Estimated by a model fitted to DFT

hexagonal Tm(0001)/hexagonal MgTe(10-10) junction | ML-r2SCAN+rVV10 (remark: this method failed a lab check: work of separation) | interfacial work of separation: 1.25 J m-2
monoclinic TaSe3(10-1)/monoclinic Pt6Si5(001) junction | ML-r2SCAN+rVV10 | interfacial work of separation: 0.79 J m-2
I4/mcm Cr5B3(101) on Pm-3m VRh3(110) | ML-r2SCAN+rVV10 | interfacial work of separation: 5.42 J m-2
cubic CoSi(110)/tetragonal Hf5Te4(100) junction | ML-r2SCAN+rVV10 | interfacial work of separation: 1.47 J m-2
hexagonal Ru(10-11)/hexagonal HfB2(10-11) junction | ML-r2SCAN+rVV10 | interfacial work of separation: 5.04 J m-2
P63/mmc Co(10-10) on I41/amd ThCl4(001) | ML-r2SCAN+rVV10 (remark: this method failed a lab check: work of separation) | interfacial work of separation: 0.85 J m-2
CsCl-type TmTl(111)/rhombohedral MoS2(0001) junction | ML-r2SCAN+rVV10 (remark: this method failed a lab check: work of separation) | interfacial work of separation: 1.53 J m-2
orthorhombic ScAlO3(100)/sillenite Bi12SiO20(110) junction | ML-r2SCAN+rVV10 | interfacial work of separation: 1.24 J m-2
tetragonal Zr3Si(100)/monoclinic InGa3N4(010) [wurtzite (11-20)] junction | ML-r2SCAN+rVV10 (remark: this method failed a lab check: work of separation) | interfacial work of separation: 3.51 J m-2
Fm-3m Co2MnGe(100) on Pm-3m TiIr3(110) | ML-r2SCAN+rVV10 | interfacial work of separation: 5.47 J m-2
Im-3m Fe(111) on P63mc PbI2(0001) | ML-r2SCAN+rVV10 (remark: this method failed a lab check: work of separation) | interfacial work of separation: 0.92 J m-2
Fm-3m Pd(111) on F-43m CdTe(111)B | ML-r2SCAN+rVV10 (remark: this method failed a lab check: work of separation) | interfacial work of separation: 1.85 J m-2
cubic ZrN(100)/hexagonal NbB2(11-20) junction | ML-r2SCAN+rVV10 | interfacial work of separation: 3.28 J m-2
tetragonal MoSi2(101)/tetragonal CuAl2(110) junction | ML-r2SCAN+rVV10 | interfacial work of separation: 2.99 J m-2
TiSi2(111) (C54 structure)/Cu3Au(111) interface | ML-r2SCAN+rVV10 (remark: this method has passed no lab check, and failed one on pairs that react) | interfacial work of separation: 2.56 J m-2
cubic ScPdSb(110)/cubic ScNiSb(110) junction | ML-r2SCAN+rVV10 | interfacial work of separation: 3.25 J m-2